compound; space group; system; theory; remark; result
Ba3SiO5; I4/mcm; substitutional Cl on the O site (Cl_O); ML-HSE; further charges may be stable; ε(0/+1) − E_v 4.7 eV
(21-30)-oriented HfNbCoAl3 surface; P63mc; -; ML-r²SCAN; -; work function φ 4.1 eV
CaZn2RhSi; I-4m2; -; ML-r²SCAN; -; heat of formation -0.5 eV per atom
SbS2; Pa-3; -; ML-r²SCAN+rVV10; -; bulk modulus B_0 47 GPa
YMg9Sc2O3; P21/m; -; ML-r²SCAN; -; unscreened plasma frequency 3.3 eV
Pt4SnP10; R3m; -; ML-r²SCAN; without LO-TO splitting; top zone-centre optical mode 480 cm^-1
melt-quenched amorphous B32C7Co6Nb55; -; -; ML-r²SCAN; "a learned potential made the glass; the modulus is about 15% above a fully relaxed glass's"; E 221 GPa
Li2PdGa2; P42/mcm; -; ML-r²SCAN; -; electron-phonon resistivity at 300 K 18 uOhm cm
TlSrAsS4; P21/m; -; ML-r²SCAN and r²SCAN+rVV10; -; ε_s 13
interface of GaSb with In0.125Ga0.875As0.25Sb0.75, pseudomorphic on InAs(001); -; -; ML-HSE06+SOC; this method failed a lab check; ΔE_c (second layer relative to the first layer) -0.3 eV
SrMgMn2Al6; Pnma; -; ML-r²SCAN; -; unscreened plasma frequency 2.2 eV
(0001)-oriented Th2GeAs surface; R-3m; -; an ML model of the study of adsorption in HSE06 (starting from r²SCAN's structures); -; E_ads of H2O (HSE06) -0.9 eV
(0001)-oriented BaNi3TeRh3Se8 surface; R-3m; -; ML-r²SCAN+D4; -; work function φ 3.2 eV
Ca3WO5Cl2; P1; -; ML-r²SCAN; without LO-TO splitting; top zone-centre optical mode 891 cm^-1
CsZnScS3; Cmcm; antisite Cs on the S sublattice (Cs_S); ML-HSE; further charges may be stable; ε(−1/0) − E_v 2.6 eV
Ga3Ir–a-Al2O3 interface, with 4.5 interfacial O atoms per nm²; -; -; ML-r²SCAN; a learned potential made the glass; work of separation W_sep without relaxation 2.3 J/m^2
PdV2O7; C2/c; -; ML-HSE06+D3; -; predicted band gap 2.0 eV
Ti2AlC/Ge(110) interface; -; -; ML-r²SCAN; -; interfacial energy σ -0.2 J/m^2
Ga3Mg–a-HfO2 interface; -; -; ML-r²SCAN; "a learned potential made the glass; this method failed a lab check"; gate electrode EWF 3.5 eV
Mg4Ti5NbO16; P1; -; ML-r²SCAN; -; bulk modulus B_0 155 GPa
(010)-oriented TaHg surface; C2/m; -; ML-r²SCAN; -; work function φ 4.4 eV
GaOF; Pmmn; neutral missing F atom (v_F), in the fluorine-rich limit; ML-r²SCAN; -; energy of formation 5.3 eV
(010)-oriented Rh2AlGa2 surface; Cmmm; -; ML-RPBE; -; RPBE adsorption energy of CO -0.4 eV
monolayer HfSe2 on Zn(10-10); -; -; ML-r²SCAN+rVV10 with HSE06 band edges; this method failed a lab check; Schottky barrier height for electrons 0.2 eV
La4PSi3; Pmm2; -; ML-r²SCAN; -; modulus of rigidity (G) 43 GPa
HfMoO5; Pbcn; -; ML-r²SCAN; -; m_h 3.2 m_0
Tm3Ir2Si3; Cmcm; -; ML-r²SCAN; -; bulk modulus B_0 133 GPa
glassy Zn0.46Ge0.26W0.2Ti0.08O1.74; -; -; ML-r²SCAN with HSE06's shift; "a learned potential made the glass; this method failed a lab check"; predicted optical band gap E_g from the Tauc plot 4.2 eV
KP18As6; P-31m; -; ML-r²SCAN; -; heat of formation -0.1 eV per atom
Be4As2S; P42/nmc; (101) surface; ML-r²SCAN+rVV10; -; E_vac − E_VBM 4.8 eV
CdSnAs2(110)/CaMg2N2(0001); -; -; ML-r²SCAN+rVV10; this method failed a lab check; ideal work of separation (W_sep) 0.7 J/m^2
Ta2O5; C2/c; Y interstitial (Y_i), at the allowed chemical potentials that minimize its formation energy; ML-r²SCAN with HSE06 band edges; further charges may be stable; defect formation enthalpy with the Fermi energy at midgap -1.6 eV